Estimated by a model fitted to DFT

At the surrogate HSE06 level, Ag on C's site next to Be on Si's site in 4H-SiC in P63mc shows a binding energy (positive if they attract) (between neutral defects) of 3.89 eV. According to surrogate HSE06, carbon at the phosphorus position adjacent to the iron interstitial in InP (remark: shallow levels aren't counted) has a transition level above valence band (+1/0) of 0.71 eV. According to estimated r2SCAN, migration of the lutetium interstitial in ZnO (q=+3) has a migration barrier of 1.19 eV. At the surrogate HSE06 level, Sb on Al's site next to interstitial O in α-Al2O3 in R-3c shows a binding energy (positive if they attract) (Sb_Al(+2) + O_i(0) → Sb_Al–O_i(+2)) of -0.05 eV.